| compound | symmetry | case | functional | remark | formation energy with Fermi level at valence band top (charge -1) [eV] |
|---|---|---|---|---|---|
| tetragonal AgCuHgSiSe4 | I-4, #82 | H interstitial defect (H_i), defect formation energy minimized over growth conditions | ML-r2SCAN with HSE06 band edges | further charges may be stable | 2.70 |